Estimates for ideal, clean interfaces

compound  theory  remark  separation work [J m-2]
F-43m CdTe(110) on Fd-3m La2Zr2O7(110)  surrogate r2SCAN+rVV10  -  0.38
P-3m1 Ni2In3(0001) on P312 SrGeTeO6(11-22)  surrogate r2SCAN+rVV10  this method failed a lab check: work of separation  1.56
fluorite thorium dioxide (110) deposited on hexagonal zinc oxide (11-20)  surrogate r2SCAN+rVV10  -  1.23
Fm-3m Ag(111) on Pbam Ca2SnO4(010)  surrogate r2SCAN+rVV10  this method failed a lab check: work of separation  1
pyrite-type palladium diantimonide (111) deposited on cubic Cu3Au(111)  surrogate r2SCAN+rVV10  -  2.27
monoclinic zirconium tritelluride (10-1) deposited on B2 YAg(100)  surrogate r2SCAN+rVV10  -  2.83
tetragonal indium bismuthide (001) deposited on hexagonal BaAgSb(10-10)  surrogate r2SCAN+rVV10  this method failed a lab check: work of separation  0.79
Pbca PdSe2(001) on Fddd SrN6(001)  surrogate r2SCAN+rVV10  -  0.23
cubic SrTl(110) deposited on cubic copper tantalum sulfide (110)  surrogate r2SCAN+rVV10  this method failed a lab check: work of separation  1.46
cubic yttrium hexaboride (110) deposited on tetragonal NbPd3(001)  surrogate r2SCAN+rVV10  -  3.85
rhombohedral Ti5Al2C3(0001) deposited on orthorhombic potassium peroxide (111)  surrogate r2SCAN+rVV10  this method failed a lab check: work of separation  0.43
wolframite indium niobate (110) deposited on cubic carbon(110)  surrogate r2SCAN+rVV10  -  1.36